Surrogate-model predictions

* Pnma Pd3B(001)/P6/mmm SrPd5(10-10): ML-predicted r2SCAN+rVV10 work of separation 3.27 J m-2
* Fm-3m SrO(100)/Pnnm OsP2(101): ML-predicted r2SCAN+rVV10 work of separation 0.96 J m-2
* I4/mmm Y2BiO2(101)/Pnma IrGe(011): ML-predicted r2SCAN+rVV10 work of separation 1.51 J m-2
* P42/ncm AuBr(001)/P4/nmm SnO(001): ML-predicted r2SCAN+rVV10 work of separation 0.22 J m-2
* Pm-3m PrHg(110)/P63/mmc Nd(0001): ML-predicted r2SCAN+rVV10 work of separation 1.84 J m-2
* C2/m Zn2V2O7(110)/Pmn21 Cu2HgSiSe4(010): ML-predicted r2SCAN+rVV10 work of separation 0.37 J m-2
* P6/mmm SrPd5(0001)/Pm-3m TmAu(100): ML-predicted r2SCAN+rVV10 work of separation 4.01 J m-2
* P42/nmc HfO2(001)/Fd-3m ZnAl2O4(100): ML-predicted r2SCAN+rVV10 work of separation 2.93 J m-2
* P-3m1 HfTe2(0001)/P-62m SrAs(10-10): ML-predicted r2SCAN+rVV10 (remark: this method failed a lab check: work of separation) work of separation 0.65 J m-2
* P63/mmc V2AlC(0001)/P3221 SiO2(10-11): ML-predicted r2SCAN+rVV10 (remark: this method failed a lab check: work of separation) work of separation 3.32 J m-2
* P63/mmc WSe2(0001)/P21/m PbTi3O7(001): ML-predicted r2SCAN+rVV10 work of separation 0.32 J m-2
* P63/mmc AuSn(10-10)/Fm-3m Cu(110): ML-predicted r2SCAN+rVV10 work of separation 2.24 J m-2
* Fm-3m YP(100) on P63/mmc MoS2(0001): ML-predicted r2SCAN+rVV10 (remark: this method failed a lab check: work of separation) work of separation 0.45 J m-2
* R-3m Bi(0001)/Fm-3m Rb2Te(111): ML-predicted r2SCAN+rVV10 (remark: this method failed a lab check: work of separation) work of separation 0.19 J m-2
* Im-3m V(110) on F-43m YNiSb(110): ML-predicted r2SCAN+rVV10 (remark: this method failed a lab check: work of separation) work of separation 3.04 J m-2
* I4/mmm NbGa3(101)/P63/mcm Ta5N6(10-10): ML-predicted r2SCAN+rVV10 work of separation 3.36 J m-2
* Ce(001) on SrVO3(110) (cubic perovskite structure): ML-predicted r2SCAN+rVV10 (remark: this method has passed no lab check, and failed one on pairs that react) work of separation 2.75 J m-2
* Cmcm BaPd(010)/P42/mnm SnO2(101): ML-predicted r2SCAN+rVV10 (remark: this method failed a lab check: work of separation) work of separation 1.61 J m-2
* TiAl(101)/W-terminated tungsten carbide-type WC(0001): ML-predicted r2SCAN+rVV10 (remark: this method has passed no lab check, and failed one on pairs that react) work of separation 4.6 J m-2
* P4/mbm Nb3Si2(111)/Pm-3m TbHg(100): ML-predicted r2SCAN+rVV10 work of separation 3.08 J m-2
* Fd-3m LiGa(111)/R-3m KErS2(10-11): ML-predicted r2SCAN+rVV10 (remark: this method failed a lab check: work of separation) work of separation 0.73 J m-2
* P4/nmm InBi(001)/I-42m Cu2CdSnS4(001): ML-predicted r2SCAN+rVV10 (remark: this method failed a lab check: work of separation) work of separation 0.33 J m-2
* Fd-3m SrPd2(111)/P63mc AlN(11-20): ML-predicted r2SCAN+rVV10 (remark: this method failed a lab check: work of separation) work of separation 1.61 J m-2
* Pm-3n Cr3Si(100)/Fm-3m CdF2(111): ML-predicted r2SCAN+rVV10 (remark: this method failed a lab check: work of separation) work of separation 1.59 J m-2
* Ga(010)/rhombohedral perovskite-type LaAlO3(10−14): ML-predicted r2SCAN+rVV10 (remark: this method failed a lab check: a work of adhesion's change between two substrates) work of separation 1.11 J m-2
* Ni(001) on CaWO4(001) (scheelite structure): ML-predicted r2SCAN+rVV10 (remark: this method failed a lab check: a work of adhesion's change between two substrates) work of separation 1.18 J m-2
* I4/mmm VNi3(001) on I4/mmm OsAl2(001): ML-predicted r2SCAN+rVV10 (remark: this method failed a lab check: work of separation) work of separation 3.92 J m-2
* I4/mcm CuAl2(101)/Pmc21 AlInN2(100) [wurtzite (11-20)]: ML-predicted r2SCAN+rVV10 (remark: this method failed a lab check: work of separation) work of separation 2.28 J m-2
* Pm-3m ScPt(110)/Fd-3m ZrW2(110): ML-predicted r2SCAN+rVV10 work of separation 3.59 J m-2
* Pca21 HfO2(110) on R-3c AlF3(10-14): ML-predicted r2SCAN+rVV10 work of separation 2.23 J m-2
* P63/mmc Ti2AlN(0001) on P4/mmm CoPt(001): ML-predicted r2SCAN+rVV10 work of separation 5.66 J m-2
* Im-3m Li(110)/Pm-3m Fe4N(111): ML-predicted r2SCAN+rVV10 work of separation 2.34 J m-2